Surrogate-model predictions

Within surrogate HSE, migration of the Re_Cd–V_Cd pair in CdTe (cadmium(II) telluride) in F-43m (zinc-blende, q=0) is found to have a migration barrier of 1.77 eV. Within ML-r²SCAN, Ru migration by the interstitial mechanism in Al2O3 in C2/m (θ-phase, charge 0) is found to have a migration barrier of 0.63 eV. Within ML-estimated r²SCAN, Y migration by the vacancy mechanism in SnO2 in P42/mnm (rutile, on Sn's site, paired with a vacancy of Sn, charge -5) is found to have a migration barrier of 2.65 eV. Sc hopping between interstitial positions in GaAs (gallium monoarsenide) in F-43m (zinc-blende, q=+1) was studied in estimated r²SCAN, where its migration barrier equals 1.4 eV. He hopping between interstitial positions in AlAs (aluminium arsenide) in F-43m (zinc-blende, q=0) was studied in ML-estimated r²SCAN, where its migration barrier equals 0.88 eV. Within estimated HSE, Se hopping between interstitial positions in SrTiO3 (strontium titanium oxide) in I4/mcm (tetragonal, q=+6) is found to have a migration barrier of 2.38 eV. Zr hopping between interstitial positions in BeO (beryllium monoxide) in P6_3mc (wurtzite, q=+2) was studied in ML-r²SCAN, where its migration barrier equals 2.03 eV. Within estimated r²SCAN, migration of the Zn_Pt–V_Pt pair in Pt (platinum) in Fm-3m (fcc) is found to have a migration barrier of 1.31 eV.